Estimates, from a fitted model

Columns: ML-estimated band gap [eV]; ML-estimated Debye temperature [K]; ML-estimated low-frequency dielectric constant
Nb<sub>2</sub>Ag<sub>3</sub>AsSe<sub>11</sub> (space group No. 9) 1.13 180 14
Sn0.72In0.28Bi2Te4 0.26 150 170
Sr<sub>2</sub>MnClO<sub>5.4</sub>S<sub>0.6</sub> (space group No. 225) 2.22 330 10
La<sub>2</sub>SiAg<sub>2</sub>Sb<sub>2</sub>Se<sub>9</sub> 1.52 190 24
CeNd<sub>3</sub>O<sub>6</sub> (space group No. 11) 2.67 360 22
AlAg(PSe<sub>3</sub>)<sub>2</sub> 2.15 190 12
RbAlS<sub>2</sub> 4.57 220 7.4
K<sub>6</sub>Ca<sub>3</sub>As<sub>4</sub> 1.21 220 12
Ca<sub>3</sub>Al<sub>2</sub>Se<sub>6</sub> 3.05 230 10
La<sub>6</sub>Zr<sub>2</sub>Ni<sub>6</sub>S<sub>6</sub>O<sub>13</sub> 1.56 350 23
YCu<sub>2</sub>AgO<sub>4</sub> 1.36 340 13
Sc<sub>0.3</sub>Fe<sub>0.7</sub>H<sub>12</sub>Cl<sub>3</sub>O<sub>6</sub> 3.33 320 5.5
AlZn<sub>2</sub>AgS<sub>4</sub> 3.25 310 8
YbCeV<sub>2</sub>O<sub>8</sub> 3.04 400 12
Ba4Na3Gd3Sb2S13 2.42 240 18
Tb<sub>4</sub>Ce<sub>2</sub>GeSe<sub>4</sub>O<sub>7</sub> 1.79 310 18